Estimates, from a fitted model

Table. ML-estimated Debye temperature [kelvins].
Ir3Bi14 is 120
Yb2ZnAg4Se6 is 180
F (fluorine) is 160
Au0.2Pd0.8Te2 is 200
LuCuSi3Sb3P2 is 280
Mn3Sb2 is 230
Ga2LaTe2 is 220
KSi1.8Ge0.2P3 is 350
EuFe2Si2 is 370
BCuSe4Zn2 is 290
Au0.9Co0.1 is 170
Ta0.76Hf0.24 is 210
ZrAg2S3 is 200
Ba0.85Ta0.15 is 100
LaAg0.86Au0.14Sb2 is 250
Co2KSb2 is 210